Approximate values from a learned model for real and hypothetical materials (not first-principles results)

ML-r²SCAN+rVV10 run on monoclinic AgScP2O7 (P2_1/c) (remark: without LO-TO splitting) finished: highest zone-center phonon frequency = 1217 cm-1
ML-r²SCAN+rVV10 with HSE06 band edges run on Immm K2PtS2(001) on P63/mmc MoSe2(0001) finished: valence offset (film less substrate) = 0.6 eV
ML-r²SCAN with HSE06 band edges run on monoclinic NaCaSiO3(OH) (P2_1), N(O), growth conditions giving the lowest defect formation energy (remark: further charges may be stable) finished: formation energy with Fermi level in mid gap = 3.3 eV
ML-r2SCAN run on microcline (KAlSi3O8) (remark: without LO-TO splitting) finished: highest zone-center phonon frequency = 1193 cm-1
an ML model of a dielectric-dependent hybrid + SOC run on β-Al1.5In0.5O3/β-In0.25Ga1.75O3 on β-Al0.75In0.5Ga0.75O3(010) (remark: this method failed a lab check) finished: electron barrier from the first layer into the second = -1.0 eV
ML-r2SCAN run on orthorhombic SrTaOF5 (021) surface (Pmmn) finished: ionization energy = 8.4 eV
ML-r2SCAN run on rhombohedral In7N8 (10-17) surface (R-3m) finished: work function = 4.9 eV
ML-r²SCAN+rVV10 run on trigonal GeBi2Sb2Te7 (P-3m1) finished: mean electron effective mass = 0.18 m_e